# Neural-network predictions for real and hypothetical materials (not calculations)

When Sr2Mg3Pt2 (C2/m) is calculated with ML-r²SCAN, the plasma frequency is 3.99 eV. When Ca3LaGa8Rh2 (Pm) is calculated with ML-r²SCAN, from the Fermi surface, the mean plasma frequency is 3.22 eV. We ran ML-r²SCAN on La7Ti3Ni7GeIr4 (Cmmm) and found that its plasma frequency is 2.26 eV. We ran ML-r²SCAN on Sc4PdNaO (Cmcm) and found that its plasma frequency is 1.91 eV. We ran ML-r²SCAN on ZrZn8Pt12Au4 (Pmma) and found that its plasma frequency is 4.41 eV. When Ce2Zr6Cd4S3O13 (R-3) is calculated with ML-r²SCAN, the plasma frequency is 1.35 eV. We ran ML-r²SCAN on ThNiRhGa2 (P4/nmm) and found that its plasma frequency is 3.87 eV. When Al5Sb4P (I4/mmm) is calculated with ML-r²SCAN+rVV10, the plasma frequency is 2.65 eV. When Y2Cd2Bi3Pt3Au2 (Pmm2) is calculated with ML-r²SCAN+rVV10, the plasma frequency is 3.48 eV. When AgZnAl14 (Amm2) is calculated with ML-r²SCAN, the plasma frequency is 8.75 eV. We ran ML-r²SCAN on Pr5Sc2In8Hg3Rh (R3m) and found that its plasma frequency is 2.14 eV. We ran ML-r²SCAN on Hf4Nb4SiC3S6 (P-6m2) and found that its plasma frequency is 2.95 eV. When Ba8Pd2Au3 (Cmmm) is calculated with ML-r²SCAN, the plasma frequency is 2.11 eV. We ran ML-r²SCAN on BaPdGe2 (R-3m) and found that its plasma frequency is 4.21 eV. When Y2NiAu3Ga4 (P-4m2) is calculated with ML-r²SCAN, the plasma frequency is 5.12 eV. We ran ML-r²SCAN on Cu2TaNi9 (P4/mmm) and found that its plasma frequency is 3.25 eV.